Estimated by a model fitted to DFT

{"compound": "monoclinic HfO2", "space_group": "P21/c", "system": "Si on O's site next to interstitial K", "method": "ML-predicted DFT-HSE06", "complex binding energy (energy cost of separating the pair) for Si_{O}⁰ + K_{i}⁺ → (Si_{O}–K_{i})⁺ [eV]": 0.47}
{"compound": "3C-silicon carbide", "system": "P–Be complex (P_{C}–Be_{Si})", "method": "ML-estimated DFT-HSE06", "remark": "shallow levels aren't counted", "transition level ε(+/0) measured from the VBM [eV]": 0.15}
{"compound": "diamond cubic silicon", "space_group": "Fd-3m", "system": "Co–S complex (Co_{i}–S_{Si})", "method": "ML-estimated DFT-HSE06", "remark": "shallow levels aren't counted", "transition level ε(+/0) measured from the VBM [eV]": 1.01}
{"compound": "alpha-Al2O3", "space_group": "R-3c", "system": "C on Al's site next to interstitial Be", "method": "surrogate DFT-HSE06", "complex binding energy (energy cost of separating the pair) for C_{Al}⁻ + Be_{i}⁰ → (C_{Al}–Be_{i})⁻ [eV]": 4.95}
{"compound": "sphalerite zinc selenide", "system": "Y–Sb complex (Y_{Zn}–Sb_{Zn})", "method": "ML-DFT-HSE06", "complex binding energy (energy cost of separating the pair) for Sb_{Zn}⁰ + Y_{Zn}⁺ → (Sb_{Zn}–Y_{Zn})⁺ [eV]": 0.15}
{"compound": "BN (boron nitride)", "space_group": "F-43m", "system": "Cd–Al complex (Cd_{B}–Al_{B})", "method": "ML-DFT-HSE06", "complex binding energy (energy cost of separating the pair) for neutral pair from neutral constituents [eV]": 0.04}
{"compound": "alpha-tin monoxide", "space_group": "P4/nmm", "system": "N–Be complex (N_{O}–Be_{Sn})", "method": "estimated DFT-HSE06", "complex binding energy (energy cost of separating the pair) for Be_{Sn}⁰ + N_{O}⁻ → (Be_{Sn}–N_{O})⁻ [eV]": 0.18}
{"compound": "wurtzite aluminum nitride", "system": "N–Mg complex (N_{i}–Mg_{Al})", "method": "ML-estimated DFT-HSE06", "complex binding energy (energy cost of separating the pair) for neutral pair from neutral constituents [eV]": 2.57}
{"compound": "C", "space_group": "Fd-3m", "system": "interstitial Cr next to interstitial vanadium (V, which isn't a vacancy)", "method": "ML-estimated DFT-HSE06", "complex binding energy (energy cost of separating the pair) for Cr_{i}⁰ + vanadium_{i}⁰ → (Cr_{i}–vanadium_{i})⁰ [eV]": 3.64}
{"compound": "Si2N2O (disilicon dinitride oxide)", "space_group": "Cmc21", "system": "Ge–C complex (Ge_{Si}–C_{O})", "method": "ML-DFT-HSE06", "complex binding energy (energy cost of separating the pair) for C_{O}⁺ + Ge_{Si}⁰ → (C_{O}–Ge_{Si})⁺ [eV]": 0.63}
{"compound": "rutile germanium dioxide", "space_group": "P42/mnm", "system": "vacancy–Ca complex (V_{O}–Ca_{Ge})", "method": "ML-DFT-HSE06", "complex binding energy (energy cost of separating the pair) for neutral pair from neutral constituents [eV]": 5.59}
{"compound": "tetragonal zirconia", "system": "V_{Zr}-mediated Ga_{Zr} diffusion, charge state -5", "method": "ML-DFT-HSE06", "migration barrier [eV]": 2.63}